Estimates for ideal, clean interfaces

{"formula": "I-42m Cu₂CdSiTe₄ (103)/Fm-3m AgCl (100) interface", "xc": "surrogate r²SCAN+rVV10", "work per unit area to separate the interface into two free surfaces [J m-2]": 0.5}
{"formula": "Cmce CoGe₂ (201)/P-3m1 Ta₂C (0001) interface", "xc": "surrogate r²SCAN+rVV10", "work per unit area to separate the interface into two free surfaces [J m-2]": 4.5}
{"formula": "Fm-3m Pd (110)/Fm-3m Ag (100) interface", "xc": "surrogate r²SCAN+rVV10", "work per unit area to separate the interface into two free surfaces [J m-2]": 2.7}
{"formula": "Fm-3m Ag (110)/Cmce Ga (001) interface", "xc": "surrogate r²SCAN+rVV10", "work per unit area to separate the interface into two free surfaces [J m-2]": 1.6}